Machine-learning estimates, not calculations

With estimated r2SCAN, we obtain for Fe migration by the interstitial mechanism in C (space group Fd-3m) (diamond-cubic, charge 0) a migration barrier of 1.97 eV.

Calculations on migration of interstitial Fe in ZnSe (space group F-43m) (zinc-blende, charge +1) with surrogate HSE06 yield a rate-limiting migration barrier of 0.39 eV.

Calculations on the interstitial Se atom, q = +2 in rock-salt MgO with ML-r2SCAN yield a migration barrier of 1.21 eV.

Calculations on diffusing Zn interstitials, q = 0 in monoclinic ZrO2 with surrogate r2SCAN yield a migration energy of 2.18 eV.

Calculations on interstitial Si atoms [+4] in LaAlO3 (rhombohedral) with surrogate r2SCAN yield an energy barrier for diffusion (excluding formation) of 2.24 eV.

Calculations on vacancy-mediated Lu diffusion in HfO2 (space group Pca21) (polar orthorhombic, on Hf's site, paired with a vacancy of Hf, charge -5) with ML-predicted r2SCAN yield a migration barrier of 2.94 eV.

With ML-estimated r2SCAN, we obtain for vacancy-mediated Ni_Al (V_Al partner) with charge -2 in Al2O3 (space group C2/m) (θ-phase) a kinetic barrier to long-range diffusion of 2.72 eV.

Calculations on H migration by the interstitial mechanism in TiO2 (space group I41/amd) (anatase, charge -1) with estimated HSE06 yield a migration energy of 0.68 eV.

With ML-estimated HSE06, we obtain for interstitial P diffusion in La2O3 (space group P-3m1) (hexagonal, charge +1) a migration barrier of 1.23 eV.

Calculations on the interstitial Ru atom with charge +1 in WSe2 (space group P63/mmc) (bulk 2H) with ML-predicted r2SCAN yield a migration energy of 1.33 eV.

With ML-estimated r2SCAN, we obtain for Mn_B bound to a nearest-neighbour B vacancy in charge state -2 in zinc-blende BAs a migration energy of 3.37 eV.

Calculations on diffusing Zr interstitials in the +4 charge state in bixbyite Sc2O3 with ML-estimated r2SCAN yield a migration barrier of 2.29 eV.

With ML-estimated r2SCAN, we obtain for the N_Te–V_Te complex carrying total charge +1 in CdTe (space group F-43m) (zinc-blende) a migration barrier of 1.53 eV.

With ML-r2SCAN, we obtain for diffusing Hf interstitials [+4] in GaP (zinc-blende) a kinetic barrier to long-range diffusion of 2.26 eV.

With estimated r2SCAN, we obtain for migration of interstitial Mn in ZnTe (space group F-43m) (zinc-blende, charge 0) a migration enthalpy of 0.48 eV.

Calculations on migration of interstitial Sr in InGaAs2 (space group P-4m2) (ordered zinc-blende, charge +2) with estimated r2SCAN yield a diffusion barrier of 1.24 eV.

With surrogate HSE06, we obtain for the +1 state of interstitially diffusing P in GaN (space group P63mc) (wurtzite) an activation energy for migration of 1.25 eV.

Calculations on Li migration by the vacancy mechanism in In2O3 (space group Ia-3) (bixbyite, on In's site, paired with a vacancy of In, charge -5) with ML-estimated r2SCAN yield a diffusion barrier of 1.69 eV.

With estimated HSE06, we obtain for interstitial I atoms with charge -1 in garnet Y3Al5O12 an activation energy for migration of 1.12 eV.

Calculations on mobile interstitial Pt, q = 0 in YOF (space group R-3m) (rhombohedral) with ML-predicted r2SCAN yield a hopping barrier for long-range diffusion of 1.41 eV.

With surrogate r2SCAN, we obtain for vacancy-mediated As diffusion in SiO2 (space group P3221) (α-quartz, on O's site, paired with a vacancy of O, charge +1) a migration barrier of 3.85 eV.

Calculations on Pd atom at an interstitial site carrying total charge +2 in wurtzite ZnO with surrogate r2SCAN yield a migration enthalpy of 1.12 eV.

With ML-r2SCAN, we obtain for Re_C with a neighbouring V_C in the 0 charge state in 3C-SiC a migration barrier of 4.7 eV.

With surrogate r2SCAN, we obtain for interstitially diffusing Ge carrying total charge 0 in WS2 (space group P63/mmc) (bulk 2H) a diffusion barrier of 0.97 eV.